At the ML-r2SCAN meta-GGA level, Ga7InAs8 in F-43m, no. 216 shows an average LTC at 300 K excluding isotope scattering, from r2SCAN Boltzmann transport calculations of 26.2 W m⁻¹ K⁻¹.
According to ML-r²SCAN+rVV10 with HSE06 band edges, W(110) on Zr-ended CaZrO3(010) (orthorhombic perovskite structure) has an electron injection barrier of 1.89 eV.
According to ML-r²SCAN+rVV10, BaSnH6C2O8 in C2/c, no. 15 has a valence-band hole effective mass of 7.5 m_e.
At the ML-r²SCAN with HSE06's shift level, a-BaO-SiO2-HfO2-Al2O3 (16.8 mol% SiO2, 10.5 mol% HfO2 and 5.3 mol% Al2O3, balance BaO) (remark: a learned potential made the glass; this method failed a lab check) shows an estimated Tauc bandgap Eg of 4.82 eV.